Estimates, from a fitted model

Columns: ML-estimated band gap [electronvolts]; ML-estimated formation enthalpy [eV/atom]; ML-estimated melting point [K]
AsOsO is 1.51 -0.70 1675
MgTl2SnTe4 is 0.73 -0.47 989
KSb(TeO4)2 is 3.20 -1.45 1213
Ba2Cl2O9Ti4 is 3.36 -3.22 1692
CuAl0.38Ga0.62Te2 is 1.50 -0.40 1136
CaZrO0.11S2.89 (Pnma) is 2.15 -2.08 1642
Li0.61Zn0.5Ge1.39Ga0.5N3 is 3.41 -0.51 1673
ZnP2PbO6.99N0.01 (P21/c) is 4.70 -2.21 1145
K2Ga10CoAgS18 is 2.41 -0.94 1249
K1.48Mg0.2Ti7.8O16 (I4/m) is 3.22 -3.22 1771
Rb3Na4B7O14 is 5.63 -2.52 1150
Ba3In6Hg4Mo2O20 is 2.59 -1.89 1505
Ga2Na2S6Si is 3.64 -1.11 1026
SrO0.01Se0.99 is 3.94 -2.34 2280
Li2Gd2Ti3S10 is 0.88 -1.74 1363
MgMo2GeP6 is 0.73 -0.45 1439